Machine-learning estimates, not calculations

According to ML-estimated HSE06, N on B's site next to Si on B's site in h-BN (P63/mmc) (remark: shallow levels aren't counted) has a transition level above valence band (0/-1) of 3.94 eV. According to surrogate r2SCAN, Cu<sub>i</sub> migration in bixbyite scandium sesquioxide (q=+1) has a migration barrier of 0.83 eV. According to ML-estimated HSE06, B on Ga's site next to F on P's site in zinc-blende GaP (F-43m) (remark: shallow levels aren't counted) has a transition level above valence band (+2/+1) of 1.05 eV. According to ML-estimated HSE06, the Si-Sr pair (Si<sub>Hf</sub>–Sr<sub>Zr</sub>) in monoclinic hafnium zirconate (Pc) (ordered alloy) (remark: shallow levels aren't counted) has a transition level above valence band (0/-2) of 1.59 eV. At the ML-predicted HSE06 level, the Fe-Fe pair (Fe<sub>Al</sub>–Fe<sub>Al</sub>) in corundum (aluminum(III) oxide) shows a binding energy (positive if they attract) (Fe_Al(-2) + Fe_Al(-2) → Fe_Al–Fe_Al(-4)) of -0.81 eV. At the ML-estimated HSE06 level, Ba on Ga's site next to Sn on Ga's site in InGaZnO4 (P2/m) (an ordered alloy) shows a binding energy (positive if they attract) (between neutral defects) of 2.25 eV. According to surrogate HSE06, the Al-S pair (Al<sub>Ge</sub>–S<sub>O</sub>) in rutile germanium(IV) oxide (remark: shallow levels aren't counted) has a transition level above valence band (+3/+1) of 1.01 eV. At the estimated HSE06 level, Ba migration by the interstitial mechanism in HfSiO4 (I41/amd) (zircon-type, charge +2) shows a migration barrier of 0.59 eV.